ML estimates for possibly hypothetical materials (not first-principles results)

## InCoCl4 (space group C2/c)
ML-r2SCAN+U results
estimated smallest direct band-gap energy E_g,dir: 1.90 eV

## Li2Rb2Se2O11 (space group Pca21, orthorhombic)
ML-r2SCAN+U+rVV10 results
estimated smallest direct band-gap energy E_g,dir: 4.46 eV

## Ga2Al2Ta3Si3Se20 (space group P1, triclinic)
ML-r²SCAN results
estimated smallest direct band-gap energy E_g,dir: 0.45 eV

## Mg3Sr2S5 (space group Cmc21, orthorhombic)
ML-r2SCANh results
estimated smallest direct band-gap energy E_g,dir: 3.89 eV

## ScZrF7 (space group P21)
ML-HSE06 results
estimated smallest direct band-gap energy E_g,dir: 8.24 eV

## RbCs2In3O6 (space group P-3m1)
ML-HSE06 results
estimated smallest direct band-gap energy E_g,dir: 3.11 eV

## MoZn3N4 (space group C2/m, monoclinic)
ML-r²SCAN results
estimated smallest direct band-gap energy E_g,dir: 1.91 eV

## Pb2YbTaO6 (space group C2/m)
ML-r²SCAN results
estimated smallest direct band-gap energy E_g,dir: 0.71 eV

## ordered Cs0.875K0.125Mg0.125Cd0.875InBr6 (space group Cmcm, orthorhombic)
ML-HSE06 results
estimated smallest direct band-gap energy E_g,dir: 3.20 eV

## PdAg2F4 (space group Cmce, orthorhombic)
ML-r²SCAN results
estimated smallest direct band-gap energy E_g,dir: 1.39 eV

## Y5TaS2O16 (space group P2/c)
ML-HSE06 results
estimated smallest direct band-gap energy E_g,dir: 5.73 eV

## PbPt2LaLiO6 (space group P42/mmc, tetragonal)
ML-r²SCAN results
estimated smallest direct band-gap energy E_g,dir: 0.90 eV

## Rb3Ba3Na3Zr3PbSe13 (space group Cm)
ML-r2SCAN+rVV10 results
estimated smallest direct band-gap energy E_g,dir: 1.82 eV

## SnNaSbBr6 (space group P42nm, tetragonal)
ML-HSE06 results
estimated smallest direct band-gap energy E_g,dir: 2.36 eV

## K3InB2O6 (space group P-3m1, trigonal)
ML-r²SCAN results
estimated smallest direct band-gap energy E_g,dir: 3.17 eV

## In2Pb5S8 (space group P-3m1, trigonal)
ML-HSE06 results
estimated smallest direct band-gap energy E_g,dir: 1.16 eV

## BaZnBO3F (space group Cm, monoclinic)
ML-r²SCAN results
estimated smallest direct band-gap energy E_g,dir: 4.29 eV

## C6H4N2O2S (space group P21/c, monoclinic)
ML-r2SCAN+rVV10 results
estimated smallest direct band-gap energy E_g,dir: 2.30 eV

## RhCrCuO4 (space group P21, monoclinic)
ML-r2SCAN+U results
estimated smallest direct band-gap energy E_g,dir: 0.63 eV

## InBaAsTe3 (space group Cmcm, orthorhombic)
ML-r2SCAN+rVV10 results
estimated smallest direct band-gap energy E_g,dir: 0.59 eV

## Ca2BaF8 (space group C2/m, monoclinic)
ML-r²SCAN results
estimated smallest direct band-gap energy E_g,dir: 1.59 eV

## TaPd2GaS6 (space group R3, rhombohedral)
ML-r²SCAN results
estimated smallest direct band-gap energy E_g,dir: 0.71 eV

## Sn3CaO4 (space group P-62c, hexagonal)
ML-r²SCAN results
estimated smallest direct band-gap energy E_g,dir: 1.84 eV

## Tl2HgCl8 (space group C2/m)
ML-HSE06 results
estimated smallest direct band-gap energy E_g,dir: 2.81 eV

## C14H26Cl4O10 (space group P-1, triclinic)
ML-HSE06 results
estimated smallest direct band-gap energy E_g,dir: 5.42 eV

## CsS2 (space group Ima2, orthorhombic)
ML-r2SCAN+rVV10 results
estimated smallest direct band-gap energy E_g,dir: 1.98 eV

## Ba3RaBr8F32 (space group Pna21)
ML-HSE06 results
estimated smallest direct band-gap energy E_g,dir: 4.90 eV

## Al2Mn2LiP2O11 (space group C2/c, monoclinic)
ML-r2SCAN+U results
estimated smallest direct band-gap energy E_g,dir: 2.17 eV

## Tl3HfTeS2 (space group C2/m, monoclinic)
ML-r2SCAN+rVV10 results
estimated smallest direct band-gap energy E_g,dir: 0.87 eV

## ScCsP2Se4S3 (space group C2, monoclinic)
ML-r2SCAN+rVV10 results
estimated smallest direct band-gap energy E_g,dir: 1.98 eV

## GaS3N5 (space group R3)
ML-r2SCAN+rVV10 results
estimated smallest direct band-gap energy E_g,dir: 2.45 eV

## BaTlNaCl6 (space group P312, trigonal)
ML-r2SCAN+rVV10 results
estimated smallest direct band-gap energy E_g,dir: 2.96 eV